{"formula": "junction between ZnSe and Al0.25Ga0.75As0.0625P0.9375, strained to Al0.25Ga0.75P (110)", "xc": "ML-HSE06 + spin-orbit coupling", "remark": "this method failed a lab check", "electron barrier from ZnSe into Al0.25Ga0.75As0.0625P0.9375 [eV]": 0.06}
{"formula": "hexagonal Sc2Co3Si(10-10) slab", "sg": "P6_3/mmc", "xc": "ML-RPBE", "ΔE_Cl (RPBE) [eV]": -2.43}
{"formula": "rhombohedral Ga2S3", "sg": "R32", "xc": "ML-r2SCAN meta-GGA", "estimated band-gap energy [eV]": 2.31}
{"formula": "Nb4RuP3", "sg": "R-3m", "xc": "an ML model of the bands' velocities (r²SCAN, with PBEsol's spin-orbit correction)", "plasma energy ħω_p (r2SCAN) [eV]": 3.15}
{"formula": "triclinic K3Rb2Se5O15F5", "sg": "P-1", "xc": "ML-r²SCAN+D4", "estimated band-gap energy [eV]": 4.21}
{"formula": "monoclinic Rh2Zn6Ga", "sg": "C2/m", "xc": "ML-r2SCAN meta-GGA", "ωp [eV]": 5.39}
{"formula": "amorphous W71Fe14Mo15", "xc": "ML-r2SCAN meta-GGA", "remark": "a learned potential made the glass", "mass density ρm [g/cm^3]": 16.14}
{"formula": "monoclinic MgMoO4", "sg": "C2/m", "case": "substitutional fluorine impurity at the oxygen site", "xc": "ML-r²SCAN with HSE06 band edges", "remark": "further charges may be stable", "(0/−1) thermodynamic transition level above the valence band edge [eV]": 4.93}
{"formula": "hexagonal LaHPo", "sg": "P-6m2", "xc": "ML-r2SCAN meta-GGA", "effective mass of holes [m_0]": 0.56}
{"formula": "I-42d CuAlSe2(110) on Cmc21 Bi2SiO5(110)", "xc": "ML-r²SCAN+rVV10 with HSE06 band edges", "hole barrier from CuAlSe2 into Bi2SiO5 [eV]": 2.20}
{"formula": "bilayer NbS2Br2 (space group 12)", "xc": "ML-r²SCAN+rVV10", "remark": "this method failed a lab check", "work of adhesion (Wad) [J m-2]": 0.224}
{"formula": "triclinic CsAlAs2S5", "sg": "P1", "case": "aluminum on the arsenic site", "xc": "ML-r²SCAN with HSE06 band edges", "remark": "further charges may be stable", "(+1/0) thermodynamic transition level above the valence band edge [eV]": 0.61}